These calculated values have been blurred a little, so none is exact

| formula | symmetry | system | functional | remark | result |
|---|---|---|---|---|---|
| monoclinic HfO2 | - | F replacing an O atom paired with a V_Hf vacancy | approximate HSE06 | the host may rearrange around F_O–v_Hf(0); the host may rearrange around F_O–v_Hf(-1) | transition level above valence band (0/-1) 2.22 eV |
| quartz-type GeO2 | - | Al in place of one Ge atom paired with Al substituting for Ge | approximate HSE06 | the host may rearrange around Al_Ge–Al_Ge(+1); a lower state of Al_Ge–Al_Ge(+1) may be missing | ε(+1/-1) − E_V 1.95 eV |
| β-Ga2O3 | - | Li_Ga-Li_i pair | approximate HSE06 | the host may rearrange around Li_Ga–Li_i(+2) | (+2/+1) level measured from the valence band maximum 0.52 eV |
| Hf0.5Zr0.5O2 in hafnia's polar orthorhombic form, with Hf and Zr in alternate (001) planes | - | V_O-H_i complex | approximate HSE06 | - | transition level above valence band (-1/-2) 5.35 eV |
| monoclinic ZrO2 | - | Nb on Zr's site next to Sc on Zr's site | approximate HSE06 | - | transition level above valence band (-1/-2) 5.03 eV |
| bixbyite Y2O3 | - | first-neighbour pair formed by a single N atom replacing O and the Ge-on-Y substitution | approximate HSE06 | some electrons of Ge_Y–N_O(-3) may be the host's own | -2/-3 level relative to the VBM 5.25 eV |
| zinc-blende GaAs | F-43m | complex of substitutional Ga on the As sublattice and N replacing an As atom | approximate HSE06 | at or just beyond a band edge in HSE06 | transition level above valence band (+2/+1) 0.16 eV |
| 4H-SiC | - | extra, interstitial O atom beside an extra, interstitial C atom | approximate HSE06 | - | -1/-2 level, VBM-referenced 3.19 eV |
| hexagonal La2O3 | P-3m1 | complex of N replacing an O atom and a vacancy on the O site | approximate HSE06 | a level of N_O–v_O may be missing | +1/0 thermodynamic level (from VBM) 4.21 eV |
| bixbyite In2O3 | Ia-3 | Zr-on-In substitution immediately neighbouring a vacancy left by a missing O atom | approximate HSE06 | - | location of ε(+3/+2) above the valence band edge 2.27 eV |
| wurtzite GaN | - | Cd_Ga substitutional defect and the Ca-on-Ga substitution side by side | approximate HSE06 | - | location of ε(-1/-2) above the valence band edge 0.8 eV |
| rock-salt MgO | - | vacancy left by a missing O atom and the Al-on-Mg substitution on neighbouring sites | approximate HSE06 | at or just beyond a band edge in HSE06 | location of ε(+1/0) above the valence band edge 6.68 eV |
| rhombohedral LaAlO3 | - | V_La-H_i complex | approximate HSE06 | v_La–H_i(-4) is lower with its parts further apart; at or just beyond a band edge in HSE06 | ε(-2/-4) referenced to the valence band edge 5.59 eV |
| beta-Si3N4 | P63/m | Si_N-Ti_Si pair | approximate HSE06 | - | +2/+1 charge-state transition energy above the VBM 2.09 eV |
| zinc-blende ZnSe | - | Se vacancy beside a Cl_Se substitution | approximate HSE06 | the host may rearrange around Cl_Se–v_Se(+1); the host may rearrange around Cl_Se–v_Se(-1) | (+1/-1) level measured from the valence band maximum 1.76 eV |
| α-quartz SiO2 | - | nearest-neighbour configuration of the Cu interstitial and C substituting for Si | approximate HSE06 | the host may rearrange around C_Si–Cu_i(-1); C_Si–Cu_i(-2) can rearrange into a lower defect; the host may rearrange around C_Si–Cu_i(-2); some electrons of C_Si–Cu_i(-2) may be the host's own; C_Si–Cu_i can rearrange into a lower defect | transition level above valence band (-1/-2) 7.86 eV |
| silicon | - | 1NN complex of a single Zn atom replacing Si with substitutional Zn on the Si site | approximate HSE06 | - | -1/-2 thermodynamic level (from VBM) 0.59 eV |
| zinc-blende SiGe | F-43m | vacant Si site immediately neighbouring the Sb_Si substitutional defect, an ordered alloy | approximate HSE06 | Sb_Si–v_Si(0) can rearrange into a lower defect; Sb_Si–v_Si(-1) can rearrange into a lower defect; Sb_Si–v_Si can rearrange into a lower defect | transition level above valence band (0/-1) 0.06 eV |
| diamond (C) | - | O_C-V_C pair | approximate HSE06 | - | location of ε(+1/0) above the valence band edge 1.44 eV |
| wurtzite AlN | P63mc | Y_Al-N_i complex | approximate HSE06 | - | energy of the +2/+1 transition above the valence band top 0.6 eV |
| wurtzite ZnO | - | vacancy of Zn next to a vacancy of Zn | approximate HSE06 | v_Zn–v_Zn(-4) may not be converged | transition level above valence band (-3/-4) 2.52 eV |
| bixbyite Sc2O3 | - | Si replacing a Sc atom beside a Si atom occupying a Sc site | approximate HSE06 | - | transition level above valence band (+2/0) 4.83 eV |
| diamond-cubic Ge | Fd-3m | P_Ge-P_Ge pair | approximate HSE06 | - | transition level above valence band (+1/0) 0.53 eV |
| hafnon, HfSiO4 | - | P at a Si site | approximate HSE06 | some electrons of P_Si(-3) may be the host's own; some electrons of P_Si(-5) may be the host's own; P_Si(-5) may not be converged | -3/-5 charge-state transition energy above the VBM 6.9 eV |
| alpha-Al2O3 | - | nearest-neighbour pair of N at a site normally held by O and one C atom in place of a host O atom | approximate HSE06 | - | ε(-1/-2) − E_V 4.97 eV |
| cuprite Cu2O | - | one Na atom in place of a host Cu atom in the first coordination shell of Zn at a site normally held by Cu | approximate HSE06 | - | 0/-1 charge-state transition energy above the VBM 1.72 eV |